Values estimated by a neural network for materials that may not exist.

crystal & symmetry & theory & bulk modulus K [GPa] \\
\hline
NaCl & P212121 & ML-r2SCAN+rVV10 & 24.5 \\
tetragonal lithium iron silver oxide (Li$_4$Fe$_3$Ag$_2$O$_6$) & I4/mmm & ML-r2SCAN+U & 106 \\